## monoclinic HgSe2(20-1) surface (C2/c), from the bulk band edges
ML-HSE results
electron affinity: 4.5 eV

## hexagonal RaAl2O4(10-10) surface (P6_3), from the bulk band edges
ML-HSE results
electron affinity: 1.1 eV

## orthorhombic LiReO4(001) surface (Pnma), from the bulk band edges
ML-r²SCAN results
electron affinity: 4.1 eV

## monoclinic Lu2WO6(001) surface (P2/c), from the bulk band edges
ML-HSE results
electron affinity: 2.9 eV

## trigonal CdGa2S4(0001) surface (P-3m1), from the bulk band edges
ML-r2SCAN+rVV10 results
electron affinity: 4.2 eV

## monoclinic K2PbUTe4(10-3) surface (P2/m), from the bulk band edges
ML-HSE results
electron affinity: 3.4 eV

## tetragonal LiCuGa2S4(110) surface (I-42m), from the bulk band edges
ML-HSE results
electron affinity: 3.6 eV

## RbZnRhF6 (Pnma), (102) surface, from the bulk band edges
ML-HSE results
electron affinity: 3.7 eV

## HgGaAsS (R3m), (11-20) surface, from the bulk band edges
ML-r²SCAN results
electron affinity: 4.9 eV

## monoclinic GeO2(001) surface (C2/c), from the bulk band edges
ML-HSE results
electron affinity: 4.9 eV

## orthorhombic MgBeH4(001) surface (Pnma), from the bulk band edges
ML-HSE results
electron affinity: 1.8 eV

## monoclinic MnB2O4(11-1) surface (C2/c), from the bulk band edges
ML-r2SCAN+U results
electron affinity: 1.4 eV

## CdP2O6 (C2/c), (100) surface, from the bulk band edges
ML-r²SCAN results
electron affinity: 3.5 eV

## C2H4AgN5O5 (Cc), (010) surface, from the bulk band edges
ML-r2SCAN+rVV10 results
electron affinity: 3.5 eV

## orthorhombic BaBi2O4(100) surface (Cmcm), from the bulk band edges
ML-r2SCAN+rVV10 results
electron affinity: 2.5 eV

## orthorhombic Mg3CdSe4(110) surface (Pmn2_1), from the bulk band edges
ML-HSE results
electron affinity: 3.6 eV